| compound | space group | case | theory | remark | result |
|---|---|---|---|---|---|
| CsYRe3O7F11 | No. 59 | - | ML-r2SCANh | without LO-TO splitting | highest zone-center phonon 1049 cm-1 |
| amorphous Si13.8Ti9.2La8.5Al3.9O64.6 | - | - | ML-r2SCAN+rVV10 | a learned potential made the glass | formation energy -3.30 eV/atom |
| Mg8NiRh2 | No. 71 | - | ML-r2SCAN | - | plasma frequency 4.74 eV |
| Ba2SiSe4 | No. 11 | substitutional F impurity at the Se site | ML-r2SCAN+rVV10 with HSE06 band edges | further charges may be stable | transition level above valence band (0/-1) 2.00 eV |
| AlAs0.4375P0.5625/Al0.75Ga0.25As heterojunction grown on AlAs(001) | - | - | ML-HSE06 + spin-orbit coupling | this method failed a lab check | electron barrier from the first layer into the second 0.41 eV |
| BaZr2Ir4Al2 (01-11) | No. 164 | - | ML-r2SCAN | - | surface energy 1.30 J/m2 |
| Ac5HgCI | I4mm | (101) surface | ML-r2SCAN+rVV10 | - | surface energy 0.65 J/m2 |
| Cr3Pt4 | No. 139 | - | ML-r2SCAN | - | formation energy -0.35 eV/atom |
| In0.25Ga0.75Sb/GaAs0.0625Sb0.9375 heterojunction grown on GaSb(001) | - | - | ML-HSE06 + spin-orbit coupling | this method failed a lab check | electron barrier from the first layer into the second 0.01 eV |
| MnRhTaO6 | No. 102 | T/K = 300 | ML-r2SCAN | - | isotopically pure lattice thermal conductivity 14.9 W/(m K) |
| Sr2RuO4 (SRO214) | No. 142 | migration of the O interstitial, path: the easiest | ML-r2SCAN on a learned potential's paths | - | migration barrier 1.18 eV |
| HfSn (210) | No. 62 | - | ML-r2SCAN | - | surface energy 0.88 J/m2 |